Q: What does ML-r²SCAN give for InGa3Sb4 (P-43m)?
A: The electronic contribution to the dielectric constant from r2SCAN is 16.

Q: What does ML-r²SCAN give for amorphous SiO<sub>2</sub>/HfO<sub>2</sub> with a mixed-oxide dipole layer (50% Ce, 50% Nb, 10.9×10¹⁴ cations/cm²) (remark: a learned potential made the glass; this method failed a lab check; the HfO2 is largely crystalline)?
A: The threshold voltage shift is -0.44 V.

Task: estimate the ML-r2SCAN+rVV10 result for P42/mnm TiO2(100) on P-3m1 PdTe2(0001) (remark: this method failed a lab check).
Answer: interfacial work of separation 0.3 J/m^2

Task: estimate the ML-r2SCAN+rVV10 result for a (11-20)-oriented BiInZn<sub>5</sub>As surface (R3m, No. 160).
Answer: surface energy 0.6 J/m^2

Q: What does ML-r2SCAN+rVV10, quasi-harmonic to first order give for Fr2CsEu3O6 (P63/mmc)?
A: The r2SCAN-calculated average linear thermal expansivity at T = 300 K is 13 10⁻⁶/K.

Q: What does ML-r²SCAN give for amorphous W71B24Mo5 (remark: a learned potential made the glass; the modulus is about 15% above a fully relaxed glass's)?
A: The elastic modulus (E) is 266 GPa.

Task: estimate the ML-r²SCAN result for the (011) surface of Y2Rh4Ga5 (Fmmm).
Answer: E<sub>vac</sub> − E<sub>F</sub> 4.1 eV

Q: What does ML-HSE06 give for Yb<sub>3</sub>Rb<sub>4</sub>Br<sub>2</sub>Cl<sub>8</sub> (Pmmm, No. 47)?
A: The high-frequency relative permittivity is 2.7.

Task: estimate the ML-r2SCAN+U result for LiCuNiF6 (P42nm).
Answer: m<sub>h</sub>* 12 m₀

Q: What does ML-r2SCAN+rVV10 with HSE06 band edges give for the tetragonal CuAlS<sub>2</sub>(110)/cubic Mg<sub>3</sub>NF<sub>3</sub>(100) heterojunction?
A: The VBO (CuAlS<sub>2</sub> relative to Mg<sub>3</sub>NF<sub>3</sub>) is 1.6 eV.

Task: estimate the ML model of a learned potential result for glassy silicon tantalum strontium oxide (Ta/(Si+Ta+Sr) = 0.2, Sr/(Si+Ta+Sr) = 0.18).
Answer: dens. 3.8 g/cm^3

Task: estimate the ML-r²SCAN result for LiCeClF4 (C2/m).
Answer: m<sub>h</sub>* 3 m₀

Task: estimate the ML-HSE06 with spin–orbit coupling result for In0.3125Al0.3125Ga0.375As0.5Sb0.5/In0.8125Al0.1875P on GaSb(001) (remark: this method failed a lab check).
Answer: CBO (In<sub>0.8125</sub>Al<sub>0.1875</sub>P relative to In<sub>0.3125</sub>Al<sub>0.3125</sub>Ga<sub>0.375</sub>As<sub>0.5</sub>Sb<sub>0.5</sub>) 0.0 eV

Q: What does ML-r²SCAN give for Sr<sub>2</sub>CaGe<sub>3</sub>O<sub>9</sub> (P-1, No. 2) (at 300 K)?
A: The isotope-pure lattice thermal conductivity (LTC) is 2.0 W/m-K.

Task: estimate the ML-r2SCAN+rVV10 result for ZnBe<sub>2</sub>TeSe<sub>3</sub> (Imm2, No. 44).
Answer: K<sub>0</sub> 61 GPa

Q: What does ML-r²SCAN give for Au<sub>15</sub>Rh<sub>5</sub>Pt<sub>3</sub>PdFe<sub>8</sub> (C2/m, No. 12)?
A: The shear elastic modulus is 45 GPa.